| Formula | Space group | System | Theory | Ionisation energy [eV] |
|---|---|---|---|---|
| SrMgSiO₄ | P2₁/c | (001) surface plane | ML-r2SCAN | 5.4 |
| ZnCuO2 | R-3m | (10-14) surface | ML-r²SCAN+U | 5.2 |
| Ge₂Bi₂CO₉ | C222₁ | (010) surface plane | ML-r²SCAN+rVV10 | 7.3 |
| CaGe₄Te₅ | I4/mmm | (110) surface plane | ML-r²SCAN+rVV10 | 4.5 |
| ZrO₂ (zirconium(IV) oxide) | P4₂/mnm | (110) surface plane | ML-r²SCAN+rVV10 | 7.4 |
| BiSbO₄ (bismuth antimonate) | Cmmm | (100) surface plane | ML-r2SCAN | 6.5 |
| RbTcO₄ (rubidium pertechnetate) | Pbcn | (111) surface plane | ML-r²SCAN+rVV10 | 7.8 |
| Li₄BaSb₂ | R3̄m | (101̄7) surface plane | ML-r2SCAN | 3.5 |